Machine-learning estimates, not calculations

ML-HSE06 predicts that B_{Hf}-Li_{Hf} in monoclinic hafnia (space group P21/c, no. 14) (remark: shallow levels aren't counted) has a transition level above valence band (-2/-4) of 2.22 eV.
ML-estimated HSE06 predicts that Be on Al's site next to Mg on Al's site in α-Al2O3 (space group R-3c) (remark: shallow levels aren't counted) has a transition level above valence band (0/-1) of 1.35 eV.
ML-estimated HSE06 predicts that Nb on Al's site next to O on N's site in wurtzite AlN (space group P63mc) (remark: shallow levels aren't counted) has a transition level above valence band (0/-1) of 4.58 eV.
ML-HSE06 predicts that Se on N's site next to interstitial Ni in wurtzite GaN (space group P63mc) (remark: shallow levels aren't counted) has a transition level above valence band (+3/+2) of 0.28 eV.
ML-HSE06 gives Mo_{Ga}-S_{O} in monoclinic gallium(III) oxide (remark: shallow levels aren't counted) a transition level above valence band (+1/0) of 3.06 eV.
ML-predicted HSE06 predicts that Va_{C}-F_{i} in 4H-silicon carbide (space group P63mc, no. 186) (remark: shallow levels aren't counted) has a transition level above valence band (0/-1) of 2.34 eV.
surrogate HSE06 predicts that As_{B}-F_{N} in boron nitride (BN) (space group F-43m, no. 216) (remark: shallow levels aren't counted) has a transition level above valence band (+4/+2) of 1.02 eV.
ML-predicted HSE06 gives Cu_{Si}-Sc_{Si} in alpha-quartz silicon dioxide (space group P3221, no. 154) (remark: shallow levels aren't counted) a transition level above valence band (-1/-2) of 2.84 eV.
ML-estimated HSE06 predicts that Ge_{Zr}-Sr_{Hf} in ordered Hf0.5Zr0.5O2 (space group Pc, no. 7) (alloy in an ordered configuration) (remark: shallow levels aren't counted) has a transition level above valence band (-2/-4) of 4.56 eV.
ML-predicted HSE06 predicts that Ge on Y's site next to Na on Y's site in cubic Y2O3 (space group Ia-3) (remark: shallow levels aren't counted) has a transition level above valence band (-1/-3) of 4.16 eV.
ML-HSE06 gives Al_{Zr}-Si_{Zr} in m-zirconium dioxide (remark: shallow levels aren't counted) a transition level above valence band (+2/+1) of 0.43 eV.
ML-predicted HSE06 predicts that Fe on Mo's site next to a vacancy of Mo in 2H-MoS2 (space group P63/mmc) (remark: shallow levels aren't counted) has a transition level above valence band (-2/-3) of 1.42 eV.